## junction between SiGe (Ge fraction 0.0625) and SiGe (Ge fraction 0.28125), pseudomorphic on Si0.5Ge0.5(001)
ML-HSE06 with spin–orbit coupling results
remark: this method failed a lab check
VBO (Si0.9375Ge0.0625 − Si0.71875Ge0.28125): -0.10 eV

## junction between In0.5Al0.5As0.6875Sb0.3125 and InAlP (In fraction 0.6875), pseudomorphic on InAs(110)
ML-HSE06 with spin–orbit coupling results
remark: this method failed a lab check
VBO (In0.5Al0.5As0.6875Sb0.3125 − In0.6875Al0.3125P): 0.39 eV

## junction between GaSb and Cd0.6875Mg0.3125S0.75Te0.25, pseudomorphic on In0.9375Al0.0625As(001)
ML-HSE06 with spin–orbit coupling results
remark: this method failed a lab check
VBO (GaSb − Cd0.6875Mg0.3125S0.75Te0.25): 1.52 eV

## In0.5625Al0.4375As/AlP0.1875Sb0.8125 on GaSb(110)
ML-HSE06 with spin–orbit coupling results
remark: this method failed a lab check
VBO (In0.5625Al0.4375As − AlP0.1875Sb0.8125): -0.25 eV

## In0.125Ga0.875As0.25P0.75/Si0.125Ge0.875 on Al0.625Ga0.375P(001)
ML-HSE06 with spin–orbit coupling results
remark: this method failed a lab check
VBO (In0.125Ga0.875As0.25P0.75 − Si0.125Ge0.875): -0.90 eV

## In0.125Ga0.875As0.125P0.875/GaAs0.25P0.75 on GaAs0.6875P0.3125(001)
ML-HSE06 with spin–orbit coupling results
remark: this method failed a lab check
VBO (In0.125Ga0.875As0.125P0.875 − GaAs0.25P0.75): -0.09 eV

## junction between ZnSe and In0.125Al0.125Ga0.75P, pseudomorphic on GaAs(001)
ML-HSE06 with spin–orbit coupling results
remark: this method failed a lab check
VBO (ZnSe − In0.125Al0.125Ga0.75P): -0.48 eV

## junction between GaAsSb (Sb fraction 0.75) and ZnSeTe (Te fraction 0.5625), pseudomorphic on InP(110)
ML-HSE06 with spin–orbit coupling results
remark: this method failed a lab check
VBO (GaAs0.25Sb0.75 − ZnSe0.4375Te0.5625): 1.06 eV

## junction between SiGe (Ge fraction 0.875) and SiSn (Sn fraction 0.0625), pseudomorphic on GaAs(001)
ML-HSE06 with spin–orbit coupling results
remark: this method failed a lab check
VBO (Si0.125Ge0.875 − Si0.9375Sn0.0625): 0.42 eV

## Al0.625Ga0.375As/Si0.125Ge0.75Sn0.125 on GaAs(001)
ML-HSE06 with spin–orbit coupling results
remark: this method failed a lab check
VBO (Al0.625Ga0.375As − Si0.125Ge0.75Sn0.125): -1.12 eV

## junction between GaAsP (P fraction 0.75) and AlGaAs (Al fraction 0.375), pseudomorphic on GaP(001)
ML-HSE06 with spin–orbit coupling results
remark: this method failed a lab check
VBO (GaAs0.25P0.75 − Al0.375Ga0.625As): -0.29 eV

## junction between InGaAs (In fraction 0.625) and AlAsSb (Sb fraction 0.5625), pseudomorphic on GaAs(001)
ML-HSE06 with spin–orbit coupling results
remark: this method failed a lab check
VBO (In0.625Ga0.375As − AlAs0.4375Sb0.5625): -0.09 eV

## junction between AlGaSb (Al fraction 0.375) and Al0.25Ga0.75As0.25Sb0.75, pseudomorphic on CdTe(001)
ML-HSE06 with spin–orbit coupling results
remark: this method failed a lab check
VBO (Al0.375Ga0.625Sb − Al0.25Ga0.75As0.25Sb0.75): -0.07 eV

## junction between In0.625Al0.0625Ga0.3125As and HgZnSe (Hg fraction 0.5), pseudomorphic on InP(001)
ML-HSE06 with spin–orbit coupling results
remark: this method failed a lab check
VBO (In0.625Al0.0625Ga0.3125As − Hg0.5Zn0.5Se): 0.44 eV

## Al0.1875Ga0.8125As/GaAs on In0.6875Ga0.3125P(001)
ML-HSE06 with spin–orbit coupling results
remark: this method failed a lab check
VBO (Al0.1875Ga0.8125As − GaAs): -0.11 eV

## junction between HgS and InGaAs (In fraction 0.375), pseudomorphic on InP(110)
ML-HSE06 with spin–orbit coupling results
remark: this method failed a lab check
VBO (HgS − In0.375Ga0.625As): -0.58 eV